ML-DD-RSH-CAM predicts that a strontium monovacancy in Sr<sub>2</sub>TiOF<sub>6</sub> [Cc, No. 9] (remark: further charges may be stable) has a donor level (+/0) above E<sub>v</sub> of 3.05 eV. ML-r²SCAN with HSE06 band edges predicts that a tungsten monovacancy in Tl<sub>4</sub>WO<sub>5</sub> [P-1, No. 2] (remark: further charges may be stable) has a donor level (+/0) above E<sub>v</sub> of 0.41 eV. ML-HSE06 gives O on F's site in YF3 [P63/m] (remark: further charges may be stable) a donor level (+/0) above E<sub>v</sub> of 2.12 eV. ML-HSE06 predicts that cobalt substituting for tin in Ca<sub>5</sub>Sn<sub>2</sub>As<sub>6</sub> [Pbam, No. 55] (remark: further charges may be stable) has a donor level (+/0) above E<sub>v</sub> of 0.01 eV. ML-DD-RSH-CAM gives chromium substituting for zinc in spinel ZnRh<sub>2</sub>O<sub>4</sub> (remark: further charges may be stable) a donor level (+/0) above E<sub>v</sub> of 1.65 eV. ML-r²SCAN with HSE06 band edges gives a fluorine monovacancy in Mg<sub>2</sub>InO<sub>3</sub>F [P4/nmm, No. 129] (remark: further charges may be stable) a donor level (+/0) above E<sub>v</sub> of 3.18 eV. ML-DD-RSH-CAM predicts that a scandium-on-sulfur antisite in NaLi<sub>2</sub>Sc<sub>3</sub>S<sub>6</sub> [C2/m, No. 12] (remark: further charges may be stable) has a donor level (+/0) above E<sub>v</sub> of 2.64 eV. ML-r²SCAN with HSE06 band edges predicts that holmium substituting for strontium in ordered Ba<sub>1.5</sub>Sr<sub>0.5</sub>ZnWO<sub>6</sub> [R3m, No. 160] (remark: further charges may be stable; 4f levels left out) has a donor level (+/0) above E<sub>v</sub> of 3.79 eV. ML-r²SCAN+rVV10 with HSE06 band edges gives nitrogen substituting for tellurium in Ba<sub>2</sub>OTe [P4/nmm, No. 129] (remark: further charges may be stable) a donor level (+/0) above E<sub>v</sub> of 0.98 eV. ML-HSE06 predicts that nitrogen substituting for oxygen in Cd<sub>2</sub>(SO<sub>4</sub>)(OH)<sub>2</sub> [C2/c, No. 15] (remark: further charges may be stable) has a donor level (+/0) above E<sub>v</sub> of 0.84 eV. ML-HSE06 predicts that tungsten substituting for tantalum in Ga<sub>2</sub>HfTaN<sub>5</sub> [Pc, No. 7] (remark: further charges may be stable) has a donor level (+/0) above E<sub>v</sub> of 2.20 eV. ML-r²SCAN+rVV10 with HSE06 band edges predicts that K on Li's site in K2LiTaSe4 [Fddd] (remark: further charges may be stable) has a donor level (+/0) above E<sub>v</sub> of 0.27 eV. ML-HSE06 gives selenium substituting for phosphorus in Ba<sub>3</sub>(BO<sub>3</sub>)P [P6<sub>3</sub>/mmc, No. 194] (remark: further charges may be stable) a donor level (+/0) above E<sub>v</sub> of 2.27 eV. ML-HSE06 gives the hydrogen interstitial in In<sub>6</sub>WO<sub>12</sub> [R-3, No. 148] (remark: further charges may be stable) a donor level (+/0) above E<sub>v</sub> of 3.61 eV. ML-r²SCAN with HSE06 band edges predicts that Cl on O's site in Y3ScO6 [Cmc21] (remark: further charges may be stable) has a donor level (+/0) above E<sub>v</sub> of 4.57 eV. ML-r²SCAN with HSE06 band edges predicts that Te on I's site in BaBi3O4SeI [P4/nmm] (remark: further charges may be stable) has a donor level (+/0) above E<sub>v</sub> of 0.28 eV. ML-DD-RSH-CAM predicts that a sulfur monovacancy in Ba<sub>6</sub>SeS<sub>5</sub> [C2/m, No. 12] (remark: further charges may be stable) has a donor level (+/0) above E<sub>v</sub> of 3.45 eV. ML-DD-RSH-CAM gives fluorine substituting for sulfur in CdS [F-43m, No. 216] (remark: further charges may be stable) a donor level (+/0) above E<sub>v</sub> of 2.67 eV. ML-HSE06 gives selenium substituting for fluorine in LiSbF<sub>6</sub> [R-3, No. 148] (remark: further charges may be stable) a donor level (+/0) above E<sub>v</sub> of 3.82 eV. ML-r²SCAN with HSE06 band edges gives Ga on O's site in Ga2O3 [Cc] (remark: further charges may be stable) a donor level (+/0) above E<sub>v</sub> of 3.52 eV. ML-r²SCAN+rVV10 with HSE06 band edges gives the potassium self-interstitial in antifluorite K<sub>2</sub>Te (remark: further charges may be stable) a donor level (+/0) above E<sub>v</sub> of 2.85 eV. ML-HSE06 gives a tellurium-on-zinc antisite in ordered ZnTe<sub>0.25</sub>Se<sub>0.75</sub> [Pmm2, No. 25] (remark: further charges may be stable) a donor level (+/0) above E<sub>v</sub> of 0.66 eV. ML-r²SCAN with HSE06 band edges gives an oxygen monovacancy in Ba<sub>2</sub>Mg(GaO<sub>3</sub>)<sub>2</sub> [R-3m, No. 166] (remark: further charges may be stable) a donor level (+/0) above E<sub>v</sub> of 2.63 eV. ML-r²SCAN+rVV10 with HSE06 band edges gives indium substituting for cadmium in CdSe [F-43m, No. 216] (remark: further charges may be stable) a donor level (+/0) above E<sub>v</sub> of 1.49 eV.